| Formula | Symmetry | Case | Functional | Remark | Result |
|---|---|---|---|---|---|
| glassy B₀.₆N₀.₄:H (35 at.% H, 2.067 g/cm3) | - | - | ML-r2SCAN | a learned potential made the glass | static relative permittivity 6.30 |
| Ge₃InMoTi₃ | Cmm2 | - | ML-r2SCAN | - | predicted band-gap energy 0.00 eV |
| glassy Fe–Si–B (60 at.% Fe, 21 at.% Si and 19 at.% B) | - | - | ML-r2SCAN | a learned potential made the glass; the modulus is about 15% above a fully relaxed glass's | Young's modulus of elasticity 185 GPa |
| AgAuBiPtSb₂ | P4/mmm | - | ML-HSE06 | - | predicted band-gap energy 0.00 eV |
| CoSiZn | P4/nmm | neutral missing Zn atom, Zn-rich growth conditions | ML-r²SCAN+rVV10 | - | defect formation enthalpy ΔH_f 0.91 eV |
| glassy BiTaOx (Bi:Ta = 64:36) | - | - | ML-r2SCAN | a learned potential made the glass | static relative permittivity 26.9 |
| amorphous Zr53Ta38Y9 oxide | - | - | ML-r²SCAN with HSE06's shift | a learned potential made the glass; this method failed a lab check | predicted band gap energy by the Tauc method 4.87 eV |
| Co₂SnV₂ | R-3m | - | ML-r2SCAN | - | shear modulus μ 81 GPa |
| a-SiO₂ with a La₃Lu metal gate | - | - | ML-r2SCAN | a learned potential made the glass | work of separation with slabs frozen at the interface geometry 3.15 J m-2 |
| C₃O₃S₆Ta₆Yb₄ | I4mm | neutral missing O atom, O-rich growth conditions | ML-r2SCAN | - | defect formation enthalpy ΔH_f 5.87 eV |
| F₆FeMg₂ | P4₂/mnm | - | ML-HSE06 | - | high-frequency dielectric constant ε_∞ 2.07 |
| La₄Rh₃ contact to AlGaN₂ (000-1) | - | - | ML-r2SCAN | - | interfacial energy 0.72 J m-2 |
| Ti7Zr6 | C2/m | - | ML-r2SCAN | - | unscreened plasma frequency 2.24 eV |
| Cl₂NiPtS₂ | P2/m | - | ML-HSE06 | - | predicted band-gap energy 2.01 eV |
| IrNb₄RhV₂ | Ama2 | - | ML-r²SCAN+rVV10 | - | predicted band-gap energy 0.00 eV |
| Co6C | R-3 | (70-71) surface | ML-r2SCAN | - | WF 4.65 eV |
| TiN(001) on BaWO4(101) (scheelite structure) | - | - | ML-r²SCAN+rVV10 | this method failed a lab check | ideal work of separation 0.60 J m-2 |
| CSi | R3m | Al substituting for C | ML-r²SCAN with HSE06 band edges | further charges may be stable | acceptor ionization energy (0/−1) 2.16 eV |
| Mg5Zn5B2Te4 | P21 | - | ML-r²SCAN+rVV10 | - | predicted band-gap energy 0.00 eV |
| solid solution of sodium in gold at a temperature of 500 K | - | - | ML-r2SCAN | - | Gibbs energy of GB segregation -0.25 eV |
| Li₃Na₅S₈Ti₂ | C2/c | - | ML-r2SCAN | - | predicted band-gap energy 2.40 eV |
| AsNb₆S₁₂Sb | P4/nmm | - | ML-r²SCAN+rVV10 | - | shear modulus μ 32.0 GPa |
| Bi₆Gd₁₀NbPZr | I4/mmm | - | ML-r2SCAN | - | formation energy -0.87 eV per atom |
| (100) IrSbTh surface | F-43m | from the bulk band edges | ML-r²SCAN+rVV10 | - | ionization potential 4.11 eV |
| AgGa₂In₂Ru₂ | C2/m | - | ML-r2SCAN | - | formation energy -0.14 eV per atom |
| CdS0.3125Se0.6875/Cd0.125Mg0.875Se on InAs(110) | - | - | ML-HSE06 + spin-orbit coupling | this method failed a lab check | valence band discontinuity ΔE_v (positive if higher in CdS₀.₃₁₂₅Se₀.₆₈₇₅) 0.49 eV |
| SrSeO4 | P21/c | Ni on Sr's site | ML-r²SCAN with HSE06 band edges | further charges may be stable | E(+1/0) - E_VBM 1.10 eV |
| Co₂LiNi | Pmmm | - | ML-r2SCAN | - | unscreened plasma frequency 6.07 eV |
| glassy SiYAlOx (Si:Y:Al = 58:28:14) | - | - | ML-r²SCAN with HSE06's shift | a learned potential made the glass; this method failed a lab check | predicted band gap energy by the Tauc method 6.51 eV |
| (0001) Dy₂N₂O₂Se surface | P-3m1 | from the bulk band edges | ML-r2SCAN | 4f levels left out | ionization potential 5.79 eV |
| (110) MoN₆Sb₂Sr₉ surface | Pmn2₁ | - | ML-r2SCAN | - | ionization potential 2.51 eV |
| Cd₅Mg₄Sb₁₄ | F222 | - | ML-r²SCAN+rVV10 | - | formation energy -0.13 eV per atom |